Estimates for ideal, clean interfaces

When the LiTl (100) (Pm-3m)/MoSe2 (0001) (P63/mmc) interface is calculated with ML-predicted r2SCAN+rVV10 (remark: this method failed a lab check: work of separation), the work of separation per unit area is 0.92 J m-2. When the LaP (100) (Fm-3m)/CdSe (110) (F-43m) interface is calculated with ML-predicted r2SCAN+rVV10, the work of separation per unit area is 0.84 J m-2. We ran ML-predicted r2SCAN+rVV10 on the La4Ti3O12 (0001) (R-3)/CaSnO3 (0001) (R-3) interface and found that its work of separation per unit area is 1.99 J m-2. When the Ag (100) (Fm-3m)/BaTe2 (101) (I4/mcm) interface is calculated with ML-predicted r2SCAN+rVV10 (remark: this method failed a lab check: work of separation), the work of separation per unit area is 1.2 J m-2.